# Learned estimates of DFT results for known or invented materials (not simulated directly)

[ML-r²SCAN] Al2UO6 in Immm: formation enthalpy = -3.25 eV per atom